Estimated by a model fitted to DFT

cubic lanthanum aluminate (110)/columbite-type calcium metaniobate (010) interface / estimated r2SCAN+rVV10 / separation work 1.9 J m-2
Im-3m W(111) on Pm-3m NbIr3(110) / estimated r2SCAN+rVV10 / separation work 6.5 J m-2
cubic iridium(110)/trigonal lanthanum oxide (01-11) interface / estimated r2SCAN+rVV10 (remark: this method failed a lab check: work of separation) / separation work 1.8 J m-2
nickel monoaluminide (110) bonded to Pb-terminated tetragonal perovskite-structured lead titanate (100) / estimated r2SCAN+rVV10 (remark: this method failed a lab check: a work of adhesion's change between two substrates) / ideal work of separation (W_sep) 1.1 J m-2
face-centered cubic actinium(111)/tetragonal yttrium phosphate (100) interface / estimated r2SCAN+rVV10 (remark: this method failed a lab check: work of separation) / separation work 1 J m-2
Fd-3m LuIr2(100) on Pnma Ni2Ge(100) / estimated r2SCAN+rVV10 / separation work 3.8 J m-2
hexagonal YGa2(0001)/cubic ceria(111) interface / estimated r2SCAN+rVV10 (remark: this method failed a lab check: work of separation) / separation work 2.4 J m-2
cubic scandium trialuminide (110)/NaCl-type potassium iodide (110) interface / estimated r2SCAN+rVV10 (remark: this method failed a lab check: work of separation) / separation work 0.5 J m-2
iridium(111) bonded to CrB-structured niobium monoboride (111) / estimated r2SCAN+rVV10 (remark: this method has passed no lab check, and failed one on pairs that react) / ideal work of separation (W_sep) 5.2 J m-2
rhenium(0001) bonded to olivine-structured beryllium aluminate (101) / estimated r2SCAN+rVV10 (remark: this method failed a lab check: a work of adhesion's change between two substrates) / ideal work of separation (W_sep) 1.7 J m-2
cubic LaPt2(111)/monoclinic Pd7Se2(100) interface / estimated r2SCAN+rVV10 / separation work 3.6 J m-2
cubic Laves phase YRh2(110)/tantalum nitride (11-20) (P-62m) interface / estimated r2SCAN+rVV10 / separation work 3 J m-2
cerium(111) bonded to zircon-structured scandium phosphate (100) / estimated r2SCAN+rVV10 (remark: this method failed a lab check: a work of adhesion's change between two substrates) / ideal work of separation (W_sep) 1.2 J m-2
hexagonal tantalum diboride (10-12)/tetragonal InGaSb2(001) [zincblende (100)] interface / estimated r2SCAN+rVV10 (remark: this method failed a lab check: work of separation) / separation work 2.3 J m-2
R-3m CuAlO2(01-12) on Pn-3m SiC2N4(100) / estimated r2SCAN+rVV10 / separation work 1 J m-2
hexagonal hafnium(0001)/Fe2P-type palladium silicide (10-10) interface / estimated r2SCAN+rVV10 / separation work 4.2 J m-2
I4/mmm In(110) on R-3m BaSiF6(11-20) / estimated r2SCAN+rVV10 (remark: this method failed a lab check: work of separation) / separation work 0.2 J m-2
3C-Ag(110)/hexagonal Zr5Ge3(10-10) interface / estimated r2SCAN+rVV10 / separation work 2.7 J m-2
K(110) on Ti-ended Ti2SnC(0001) (211 MAX structure) / estimated r2SCAN+rVV10 (remark: this method has passed no lab check, and failed one on pairs that react) / ideal work of separation (W_sep) 0.9 J m-2
hexagonal molybdenum phosphide (10-10)/tetragonal Pd4Se(001) interface / estimated r2SCAN+rVV10 / separation work 3.5 J m-2
Pbca HfO2(010) on Pna21 ZnSiN2(010) / estimated r2SCAN+rVV10 / separation work 4.1 J m-2
hexagonal yttrium disilicide (10-10)/cubic strontium fluoride (110) interface / estimated r2SCAN+rVV10 (remark: this method failed a lab check: work of separation) / separation work 0.3 J m-2
tetragonal AgLaOS(001)/hexagonal copper scandium oxide (11-20) interface / estimated r2SCAN+rVV10 / separation work 1.2 J m-2
orthorhombic YGe(111)/face-centered cubic rhodium(100) interface / estimated r2SCAN+rVV10 / separation work 3.8 J m-2